Mg₆Zn₄Cd₃Ag₆Sn₂ (Amm2); ML-DFT-r2SCAN; ΔH_f: -0.09 eV/atom